Estimates, from a fitted model

Columns: ML-estimated band gap [electron volts]; ML-estimated enthalpy of formation ΔH_f [eV/at.]; ML-estimated static dielectric constant; ML-estimated thermal conductivity [W/(m K)]
K1.25Bi4.35Al2.9Pb3.5Se15 | 0.86 -0.62 74 0.52
Pt0.9Pd0.1S2 | 0.82 -0.35 16.7 49.3
NaInS1.6Se0.4 [R-3m] | 2.83 -1.07 14.8 1.51
Ge0.27Pb0.73Se | 0.34 -0.44 184 0.79
RbTb2CuS4 | 1.96 -1.89 12.5 1.44
BaCuZnS3 [Pnma] | 1.95 -1.29 13.0 0.95
Mn0.97Cd0.03Sb2Se4 [C2/m] | 0.49 -0.43 39.1 1.03
K0.25Rb0.75I | 5.68 -1.70 5.01 1.41
Na2Ca3Ho6Nb2O18 | 4.28 -3.42 21.1 1.40
Zn3P3Fe | 0.89 -0.38 18.4 3.47
Zn(In15Te23)2 | 1.07 -0.44 14.1 1.06
NbZn6Fe5Cl4O14 | 2.22 -1.78 11.4 3.46
GaCuHg2S4 | 1.10 -0.46 16.5 1.30
YNb0.02Ta0.98O4 | 4.94 -3.58 16.7 3.16
Ca2Bi1.98Y0.02O5 | 3.36 -2.17 18.7 1.80
Ag2PtO2 | 0.43 -0.34 19.5 2.47
Ge2Sb2S4Se [R-3m] | 1.30 -0.33 67 0.75
Mo0.5W0.5O2 [P6_3/mmc] | 0.95 -2.09 17.8 16.8
K3Ag9(PO4)4 | 2.93 -1.60 9.2 0.92
Cs2AgBiBr5.48I0.52 | 2.21 -1.23 12.9 0.308
Sn0.3TePb0.7 | 0.12 -0.35 457 1.78
Co0.8Ni0.2Si3P3 [P2_1] | 1.38 -0.39 20.3 9.1
Sr2Cr0.95W0.05O4 | 0.42 -2.86 25.9 2.54
La2FCN3 | 3.34 -1.85 16.5 3.22
Bi1.66Sb0.34Te2S | 0.26 -0.21 98 0.76
Zn0.2Cd0.3In2.25Ag0.25Te4 | 0.83 -0.41 13.4 0.91
Ti0.993Fe0.007O2 | 3.17 -3.26 58 7.7
CsScSe2 | 2.38 -1.84 13.5 1.39
TaN1.96S0.04 | 1.73 -0.88 34.7 12.6
Na0.23K0.77Ag2TaS4 | 2.43 -0.81 7.9 0.60
Tl0.8In0.88Ge0.12Se2 | 1.80 -0.55 23.1 0.427
K4Zr2Si3Se12 | 1.94 -1.21 13.4 0.79